Predictions of a model fitted to DFT for known or invented materials (not calculations).

Sc7Fe6O8F18 [P-1] was studied in ML-r2SCAN+U+rVV10 shifted to the HSE06 gap, where its Abbe's number equals 26.8.